ScMg3Pd2 in Pmc21, (110) surface / ML-r2SCAN / E_ad of H using r²SCAN: -0.63 eV
crystalline Nb3TiN4 on amorphous HfSiO4 / ML-r2SCAN (remark: a learned potential made the glass; this method failed a lab check) / Φ_m,eff: 4.04 eV